# A fitted model's guesses

Compound; Space group; Method; Result
Y₅As₄S(3 1 0) surface; I4/m; ML-DFT (LDA); workfunction 3.5 eV
Li3Au; Fm-3m; ML-PBEsol + spin-orbit coupling; ρ(300 K) 19 micro-ohm cm